gallium(II) selenide (space group P63/mmc), N_Se center, at the allowed chemical potentials that minimize its formation energy | ML-r2SCAN+rVV10 with HSE06 band edges (remark: further charges may be stable) | defect formation energy at mid-gap 1.47 eV
erbium sesquisulfide (space group Pnma), v_S center, at the allowed chemical potentials that minimize its formation energy | ML-r2SCAN+rVV10 with HSE06 band edges (remark: further charges may be stable) | defect formation energy at mid-gap -1.03 eV
Ca2MgSO6 (space group C2/m), Mg_S center, at the allowed chemical potentials that minimize its formation energy | ML-r2SCAN with HSE06 band edges (remark: further charges may be stable) | defect formation energy at mid-gap 1.05 eV
strontium zinc telluride (SrZnTe2) (space group Pnma), v_Sr center, at the allowed chemical potentials that minimize its formation energy | ML-r2SCAN+rVV10 with HSE06 band edges (remark: further charges may be stable) | defect formation energy at mid-gap 0.22 eV
BaRaNbBiSe3O3 (space group P-1), O vacancy, in the growth that favours it most | ML-r2SCAN with HSE06 band edges (remark: further charges may be stable) | defect formation energy at mid-gap 1.41 eV
Cs4Re2O9 (space group P21), interstitial Cs, in the growth that favours it most | ML-r2SCAN with HSE06 band edges (remark: further charges may be stable) | defect formation energy at mid-gap 0.20 eV
magnesium zinc sulfide (Mg2ZnS3) (space group Cc), Li_Mg center | an ML model of the study of a defect (r2SCAN, against HSE06's band edges, with one trapped carrier's self-interaction removed) (remark: further charges may be stable) | defect formation energy at mid-gap under the most favorable growth conditions 0.07 eV
cesium calcium gadolinium oxide (Cs2Ca6Gd4O13) (space group I4/mmm), O_i center, at the allowed chemical potentials that minimize its formation energy | ML-r2SCAN with HSE06 band edges (remark: further charges may be stable) | defect formation energy at mid-gap 0.70 eV
potassium scandium neptunium sulfide (K2ScNpS4) (space group P2/m), v_S center, at the allowed chemical potentials that minimize its formation energy | ML-r2SCAN+rVV10 with HSE06 band edges (remark: further charges may be stable) | defect formation energy at mid-gap 0.88 eV
barium zinc selenide (Ba2Zn3Se5) (space group Cm), F_Se center, at the allowed chemical potentials that minimize its formation energy | ML-r2SCAN+rVV10 with HSE06 band edges (remark: further charges may be stable) | defect formation energy at mid-gap 1.01 eV
CaB4O7 (space group Pmn21), Cl on O's site, in the growth that favours it most | ML-r2SCAN with HSE06 band edges (remark: further charges may be stable) | defect formation energy at mid-gap 3.71 eV
ordered Mg0.5Cd0.5Se (space group P-4m2), Li_Cd center, at the allowed chemical potentials that minimize its formation energy | ML-r2SCAN+rVV10 with HSE06 band edges (remark: further charges may be stable) | defect formation energy at mid-gap 0.37 eV